These notes report only estimates from a machine-learned model of what the named methods would give, not calculations or measurements. Some random noise has been added.

Going by estimated r2SCAN+rVV10, the work of separation after relaxation for the W(110)/Hf-ended SrHfO3(101) (orthorhombic perovskite structure) boundary decorated with 9.0e14 Cr atoms per square centimetre (remark: this method failed a lab check: a work of adhesion's change between two substrates) should be about 2.40 J/m².
According to estimated r2SCAN+rVV10, the interfacial work of separation (both surfaces relaxed, impurity retained by the one that binds it more strongly) for Pt(111) bonded to A-type sesquioxide-type La2O3(0001) with H at 2.1 atoms per nm² in between (remark: this method failed a lab check: a work of adhesion's change between two substrates) equals about 1.40 J/m².
When the Ta_i defect adjacent to a single Zr interstitial in SiGe, ordered as zinc blende (the real alloy is random) is treated with estimated HSE06, the pair dissociation energy (energy needed to split the neutral pair into isolated neutral defects) is 1.6 eV.
Q: What is the estimated r2SCAN interfacial segregation energy for the TaGe2/Si(110) interface with interstitial S (remark: an idealized interface)? A: -2.12 eV.
For Hf substituting for Be in the first coordination shell of the Ag_i defect in wurtzite BeO (remark: all defects neutral), we find the estimated HSE06 binding energy to be about 0.4 eV.
Question: For one Pd atom in an interstitial position added to a dopant-vacancy complex of composition SbV in Si, what is the sequential binding energy (energy with which the preformed neutral cluster holds one further neutral interstitial) in estimated HSE06? Answer: 3.36 eV.
Going by estimated r2SCAN+rVV10, the relaxed film-substrate work of separation for YF3(111) (β-YF3 structure) coated with RuAl(110), with S at 0.39 monolayer coverage at the boundary (remark: this method failed a lab check: a work of adhesion's change between two substrates) should be 0.3 J/m².
[estimated r2SCAN] The segregation energy for the Nb_i defect at the interface that Si(110) forms with TaB (remark: an idealized interface) is about -1.74 eV.
Method: estimated HSE06; property: defect-pair binding energy (all species neutral, positive for attraction); structure: the product of interstitial W falling into a single Si vacancy in SiGe (F-43m); value: 1.97 eV.
The estimated r2SCAN prediction for the solute segregation energy (energy with the dopant at its preferred interface site less that with it in the semiconductor) of Cl at an interstitial site sitting between the Hf2Si film and the SiGe(001) surface (remark: an idealized interface) is -3.4 eV.
For the association energy (energy released on pairing, with all species neutral) for a complex of one Cu atom in an interstitial position and Fe on the Si sublattice at nearest-neighbour separation in silicon, the estimated HSE06 value is 1.76 eV.
Density functional theory with estimated HSE06 puts the pair binding energy for Sr occupying one Ge site immediately neighbouring the Sc-on-Ge substitution in SiGe, ordered as zinc blende (the real alloy is random) (remark: all defects neutral) at 1.0 eV.
Estimated HSE06 predicts the neutral binding energy (referenced to the two isolated neutral defects, positive if pairing is favoured) for substitutional Ta on the In site paired with a single Si atom replacing Zn at nearest-neighbour distance in crystalline InGaZnO4, with Ga and Zn ordered in rows to be about -0.71 eV.
Using estimated r2SCAN, we find that the work of separation (relaxed separated slabs minus the joined interface, per unit area, with the impurity on its preferred side) for Ag(001) bonded to IrO2(100) (rutile structure) with a sheet density of 1.2e15 F atoms per cm² in between (remark: not checked against measurements) is 1.6 J/m2.
